Surrogate-model predictions

compound & method & ideal work of separation [J/m2] \\
\hline
Sn(110) on a Mo$_2$B(211) substrate & estimated r2SCAN+rVV10 & 2.68 \\